Rough figures, taken from calculations and perturbed at random

Crystal & Symmetry & System & Theory & Remark & Migration barrier in all three dimensions [eV] \\
\hline
fcc Pt & Fm-3m & Cr–vacancy pair moving on the Pt sublattice & approximate r²SCAN & In r2SCAN the guest polarises the host, so that the supercell has 14 Bohr magnetons at the lowest form, and 8 at the saddle & 1.27 \\